ML-r2SCAN predicts that orthorhombic GaAl$_2$ScSr$_2$S$_8$ in #36 has a CBM effective mass of 1.13 m_0.
ML-r2SCAN+U predicts that triclinic Ca$_2$V$_2$O$_7$ (calcium pyrovanadate) in #2 has a shear modulus μ of 37.1 GPa.
ML-r2SCAN gives monoclinic ScHf$_2$CaN$_4$ in #11 a bulk modulus of 210 GPa.
ML-r2SCAN gives tetragonal Ag$_2$CsPS$_4$ in #121 a CBM effective mass of 0.30 m_0.
ML-r2SCAN predicts that the (103) surface of tetragonal Sr$_6$Rb$_2$Sb$_5$HO in #140 has a surface energy σ of 0.53 J/m2.
ML-r2SCAN+rVV10 gives the (120) surface of orthorhombic Ga$_2$Ni$_4$RhGe in #55 a work function φ of 4.84 eV.
ML-r2SCAN with HSE06 band edges gives the Ge(110)/LaSn$_3$ interface (remark: this method failed a lab check) an n-SBH of 0.62 eV.
ML-r2SCAN+rVV10 predicts that V$_3$S(110) (I$\bar{4}$2m) on TaBO$_4$(100) (I4$_1$/amd) (remark: this method failed a lab check) has a work of separation per unit area of 1.85 J/m2.
ML-r2SCAN predicts that the (0001) surface of trigonal Al$_4$Pt$_7$Au in #164 has a work function φ of 5.09 eV.
ML-r2SCAN with HSE06's shift predicts that amorphous Ga33Ge11Te56 (remark: a learned potential made the glass; this method failed a lab check) has an estimated Tauc band gap of 0.88 eV.
ML-r2SCAN gives non-crystalline 65.8CaO·26.6Al$_2$O$_3$·7.6GeO$_2$ (remark: a learned potential made the glass) an estimated electronic gap counting tail states of 3.78 eV.
ML-r2SCAN+rVV10 gives NaI(100) (Fm$\bar{3}$m) on GaO$_2$H(100) (Pnma) (remark: this method failed a lab check) a work of separation per unit area of 0.32 J/m2.
ML-r2SCAN predicts that NaNi5Ge3 in Cmcm has a bulk modulus of 128 GPa.
ML-r2SCAN+rVV10 with HSE06 band edges predicts that P41212 TeO2(100) on F-43m AlSb(110) has a valence-band edge of TeO$_2$ above that of AlSb of -2.34 eV.
an ML model of a dielectric-dependent hybrid with spin–orbit coupling predicts that the Sr$_{0.5}$Ca$_{0.5}$Hf$_{0.25}$Sn$_{0.75}$O$_3$/SrHfO$_3$ interface on a (001) SrHfO$_3$ substrate (remark: this method failed a lab check) has a conduction-band edge of SrHfO$_3$ above that of Sr$_{0.5}$Ca$_{0.5}$Hf$_{0.25}$Sn$_{0.75}$O$_3$ of 1.40 eV.
ML-r2SCAN predicts that orthorhombic RuZn$_3$O$_5$ in #31 has a bulk modulus of 164 GPa.